Sr₄Nb₂O₉ in P6₃/m, vacant O site (Va_O); ML-HSE06 (remark: further charges may be stable); acceptor ionization energy (0/1−) 4.75 eV
Cs₂OsCl₆ in Fm-3m; ML-HSE06; clamped-ion dielectric permittivity ε(∞) 3.10